According to ML-r²SCAN+rVV10 shifted to the HSE06 gap, SmF3 (space group P63/m) has a direct optical absorption coefficient α at λ = 589 nm of 0.0 per μm.